At the ML-DFT-r2SCAN level, RaSiN2 (Cmce) shows a distance to the next conduction band of 0.21 eV. At the ML-DFT-r2SCAN level, BiLa(PO4)2 (P-3m1) shows a distance to the next conduction band of 0.44 eV. At the ML-r²SCAN+rVV10 level, C6H9NO5S (P21) shows a distance to the next conduction band of 0.03 eV. According to ML-r²SCAN+rVV10, Li2TeBr6 (P-31m) has a distance to the next conduction band of 0.07 eV. At the ML-r²SCAN+rVV10 level, LaCdInSe3 (Cmcm) shows a distance to the next conduction band of 0.10 eV. At the ML-DFT-r2SCAN level, K2Pb(OH)6 (P2_1/c) shows a distance to the next conduction band of 1.27 eV. According to ML-DFT-r2SCAN, RbH2AsO3S (Cm) has a distance to the next conduction band of 1.87 eV. At the ML-DFT-r2SCAN level, Li2B2Se3S (C2) shows a distance to the next conduction band of 1.12 eV. According to ML-r²SCAN+rVV10, Ba2HOAt (C2/m) has a distance to the next conduction band of 0.39 eV. At the ML-DFT-r2SCAN level, Sr6ZnPb(BO3)6 (R-3) shows a distance to the next conduction band of 2.43 eV. According to ML-DFT-r2SCAN, Rb3Ag3P2 (R-3m) has a distance to the next conduction band of 0.54 eV. At the ML-r²SCAN+rVV10 level, Rb2NaTlBr4 (P2/m) shows a distance to the next conduction band of 0.87 eV. At the ML-r²SCAN+rVV10 level, Sn3GeAs6S16 (P42_12) shows a distance to the next conduction band of 0.09 eV. According to ML-DFT-r2SCAN, Ba2RhTaO6 (P6_3/mmc) has a distance to the next conduction band of 0.00 eV. At the ML-r²SCAN+rVV10 level, C8H7BrFNO (Cc) shows a distance to the next conduction band of 0.01 eV. At the ML-DFT-r2SCAN level, Zn3V2O8 (P2_1/c) shows a distance to the next conduction band of 0.03 eV.